Within ML-r²SCAN, tetragonal CrRh3Zn2 [P4/mmm] is found to have a predicted bandgap of 0.0 eV.

orthorhombic Sr15Mg5CuAg24Sn3 [Immm] was studied in ML-r²SCAN, where its predicted bandgap equals 0.0 eV.